Output of a DFT surrogate for known or invented materials.

C8F8N8Pb8Se7Te (Cm, monoclinic)
functional: ML-HSE06+D3
estimated E_g: 2.69 eV

Zn8GeSi7Bi16 (I-4)
functional: ML-HSEsol
estimated E_g: 0.00 eV

SrIn4Bi2Te3S7 (P1)
functional: ML-GW (G0W0 from r2SCAN)
estimated E_g: 2.41 eV

Ca24CeBi7Se42S6 (P21/m)
functional: ML-HSE
estimated E_g: 1.36 eV

F64H16HfNa16Pt7 (C2/m, monoclinic)
functional: ML-HSE
estimated E_g: 4.54 eV

AcCuNaS3 (C2/m, monoclinic)
functional: ML-HSE
estimated E_g: 0.30 eV

Zn2SeS (P3m1)
functional: ML-HSE
estimated E_g: 2.68 eV

SrMnB2O5 (Pbca)
functional: ML-HSE
estimated E_g: 4.72 eV

BeMg3O4 (Pnma, orthorhombic)
functional: ML-HSE
estimated E_g: 5.91 eV

CrO8RbW2 (P-3m1, trigonal)
functional: ML-HSE
estimated E_g: 4.78 eV

Na5IrO6 (C2/m)
functional: ML-HSE
estimated E_g: 0.83 eV

Ge2I6Sn (C2/m, monoclinic)
functional: ML-HSE
estimated E_g: 2.41 eV

C2H3N3O5SLi2 (Pnma, orthorhombic)
functional: ML-HSE
estimated E_g: 6.66 eV

As4Pb2SnSr (R-3m, rhombohedral)
functional: ML-HSE
estimated E_g: 0.00 eV

O8V3Zn2 (P63mc, hexagonal)
functional: ML-HSE
estimated E_g: 2.46 eV

Ge3Se4 (P21/c, monoclinic)
functional: ML-HSE
estimated E_g: 0.93 eV

Sc6SnSe5 (C2/m)
functional: ML-HSE
estimated E_g: 0.00 eV

BaMgPC3F13 (C2/c)
functional: ML-GW (G0W0 from r2SCAN)
estimated E_g: 10.79 eV

Na2P7S7 (C2/c)
functional: ML-GW (G0W0 from r2SCAN)
estimated E_g: 3.76 eV

Sc4SbO4(AsO4)3 (P21/m)
functional: ML-HSE
estimated E_g: 4.96 eV

Al6SiSe3O20 (C2)
functional: ML-HSE
estimated E_g: 4.28 eV

Be16InPTe31Zn15 (Cm, monoclinic)
functional: ML-HSEsol
estimated E_g: 2.15 eV

Cs2F8Sr3 (C2/m, monoclinic)
functional: ML-GW (G0W0 from r2SCAN)
estimated E_g: 10.06 eV

La2GaAlO6 (C2/m)
functional: ML-DD-r2SCANH
estimated E_g: 6.48 eV